Estimated by a model fitted to DFT

Ge_i carrying total charge +2 in BeO (P63mc) (wurtzite) was studied in ML-predicted HSE06, where its energy barrier for diffusion (excluding formation) equals 1.4 eV.
The interstitial Mo atom carrying total charge +1 in Cu2O (Pn-3m) (cuprite) was studied in ML-predicted HSE06, where its migration barrier equals 0.79 eV.
Within estimated r2SCAN, W migration by the interstitial mechanism in GeO2 (P3121) (α-quartz, charge 0) is found to have a kinetic barrier to long-range diffusion of 1.74 eV.
Zr substituting N and migrating via a N vacancy in TiN (rock-salt) was studied in surrogate r2SCAN, where its rate-limiting migration barrier equals 3.87 eV.
O-site P with an adjacent O vacancy with charge +1 in anatase TiO2 was studied in ML-predicted r2SCAN, where its migration enthalpy equals 2.09 eV.
Interstitially diffusing Lu, q = +3 in rock-salt MgO was studied in surrogate r2SCAN, where its migration barrier equals 3.6 eV.
Within ML-estimated HSE06, In interstitial carrying total charge +1 in Y3Al5O12 (Ia-3d) (garnet) is found to have a kinetic barrier to long-range diffusion of 0.69 eV.
Mn migration by the interstitial mechanism in Ga2O3 (C2/m) (β-phase, charge 0) was studied in ML-r2SCAN, where its hopping barrier for long-range diffusion equals 0.09 eV.
Within ML-estimated r2SCAN, interstitially diffusing S carrying total charge -2 in ZnSe (F-43m) (zinc-blende) is found to have an energy barrier for diffusion (excluding formation) of 0.97 eV.
Within estimated r2SCAN, Fe_Ag with a neighbouring V_Ag in Ag (fcc) is found to have a kinetic barrier to long-range diffusion of 0.59 eV.
Within ML-predicted r2SCAN, diffusing P interstitials in the +1 charge state in AlAs (F-43m) (zinc-blende) is found to have a migration enthalpy of 0.86 eV.
Interstitial Zr atoms [+3] in ZnS (F-43m) (zinc-blende) was studied in estimated r2SCAN, where its diffusion barrier equals 1.57 eV.
Ca-site Nb with an adjacent Ca vacancy [+1] in CaF2 (Fm-3m) (fluorite-type) was studied in estimated r2SCAN, where its migration barrier equals 2.93 eV.
The +3 state of interstitial In in SnO (tetragonal) was studied in estimated HSE06, where its rate-limiting migration barrier equals 0.77 eV.
Within ML-predicted HSE06, P(i)(+1) in MoS2 (bulk 2H) is found to have a migration barrier of 0.84 eV.
Lu in interstitial configuration carrying total charge +1 in SiC (P63mc) (4H) was studied in ML-predicted r2SCAN, where its migration barrier equals 2.29 eV.
The 0 state of interstitial Co atoms in GaN (P63mc) (wurtzite) was studied in ML-predicted r2SCAN, where its migration barrier equals 0.7 eV.
Within ML-estimated r2SCAN, the Re_Cd–V_Cd complex, q = -1 in CdTe (zinc-blende) is found to have a migration barrier of 1.77 eV.
Sb migration by the interstitial mechanism in LaAlO3 (R-3c) (rhombohedral, charge +3) was studied in estimated r2SCAN, where its rate-limiting migration barrier equals 1.71 eV.
Within ML-predicted r2SCAN, W on Ga moving with a neighbouring V_Ga [+2] in GaSb (zinc-blende) is found to have a migration barrier of 1.95 eV.
The Fe_Zr-V_Zr pair carrying total charge -5 in ZrO2 (monoclinic) was studied in estimated r2SCAN, where its diffusion barrier equals 2.24 eV.
W migration by the vacancy mechanism in ZnTe (F-43m) (zinc-blende, on Zn's site, paired with a vacancy of Zn, charge -1) was studied in ML-predicted r2SCAN, where its activation energy for migration equals 1.62 eV.
Within ML-predicted HSE06, Bi(Si) diffusing via V(Si) in the -2 charge state in silicon is found to have a migration barrier of 1.78 eV.
Within surrogate r2SCAN, interstitial Au diffusion in Al2O3 (R-3c) (corundum, charge +3) is found to have a migration enthalpy of 2.69 eV.
The Mn_Hf-V_Hf pair carrying total charge -3 in HfO2 (polar orthorhombic) was studied in ML-r2SCAN, where its activation energy for migration equals 2.69 eV.
Within ML-predicted r2SCAN, interstitial H atoms with charge +1 in BAs (zinc-blende) is found to have a migration enthalpy of 0.59 eV.
The +3 state of interstitial Y in SiGe (ordered zinc-blende) was studied in ML-estimated r2SCAN, where its migration barrier equals 1.72 eV.
The 0 state of diffusing Si interstitials in GaP (F-43m) (zinc-blende) was studied in ML-estimated r2SCAN, where its long-range migration barrier equals 0.76 eV.
Ta_i(+3) in hafnon, HfSiO4 was studied in ML-HSE06, where its kinetic barrier to long-range diffusion equals 0.64 eV.
Within estimated r2SCAN, Sn_N + V_N complex in ZrN (Fm-3m) (rock-salt) is found to have a migration enthalpy of 4.38 eV.
The 0 state of interstitial Ru in BN (hexagonal) was studied in ML-estimated HSE06, where its hopping barrier for long-range diffusion equals 0.37 eV.
Within estimated HSE06, interstitial W diffusion in In2O3 (Ia-3) (bixbyite, charge +4) is found to have a migration barrier of 1.76 eV.